crystal  symmetry  system  functional  remark  result
calcium monotelluride (CaTe)  No. 216  Ca–Te exchange defect, charge: 0  ML-r2SCAN+rVV10  -  formation energy of a pair of neighbouring anti-site defects 6.13 eV
Hf5BN4  I4/m  -  ML-DFT (r2SCAN)  without LO-TO splitting  maximum zone-center phonon frequency (no LO-TO splitting) 649 1/cm
Tm$_{2}$Mo$_{3}$O$_{12}$  No. 60  -  ML-hybrid DFT (HSE06)  -  high-frequency dielectric constant 2.81
WCrO6  P-1  -  ML-DFT (r2SCAN)  -  high-frequency dielectric constant 5.37
Ag$_{6}$P$_{2}$RuSe$_{10}$  No. 1  -  ML-r2SCAN, without spin-orbit coupling, over all directions  -  electron effective mass m* 0.78 m_e
GaSn$_{3}$I$_{5}$Cl$_{4}$  No. 147  -  ML-DFT (r2SCAN)  -  enthalpy of formation -0.83 eV per atom
zinc metal (Zn)  No. 213  dilute-limit Si incorporation  ML-DFT (r2SCAN)  -  heat of solution with respect to the pure elemental solute 0.77 eV
ThPu$_{2}$O$_{6}$  No. 164  -  ML-r2SCANh  -  total (electronic + ionic) dielectric constant 22.0
VMo  No. 221  (100) surface plane  ML-DFT (r2SCAN)  -  E$_{vac}$ − E$_{F}$ 3.66 eV
ML PtS$_{2}$ on an Ir (111) electrode  -  -  ML-r2SCAN+rVV10 with HSE06 band edges  this method failed a lab check  electron injection barrier 1.27 eV
Mo$_{9}$Nb$_{7}$S$_{12}$N$_{6}$  No. 162  -  ML-DFT (r2SCAN)  -  enthalpy of formation -0.96 eV per atom
Ca2LaGa4  Immm  -  ML-DFT (r2SCAN)  -  bare plasma frequency ω$_{pl}$ 2.75 eV
Sc$_{6}$Ga$_{2}$Co$_{2}$C$_{2}$N  No. 1  -  ML-r2SCAN+rVV10  -  incompressibility 117 GPa
C$_{12}$H$_{12}$F$_{6}$N$_{4}$Si  No. 2  (01$\bar{1}$) surface plane  ML-DFT (r2SCAN)  -  surface energy 0.08 J m⁻²
lithium zinc antimonide (LiZnSb)  No. 216  -  ML-DFT (r2SCAN)  without LO-TO splitting  maximum zone-center phonon frequency (no LO-TO splitting) 284 1/cm
Mg$_{6}$GeO$_{8}$  No. 225  v$_\text{O}$  ML-hybrid DFT (HSE06)  further charges may be stable  charge-state transition level (0/+1) referenced to the VBM 3.37 eV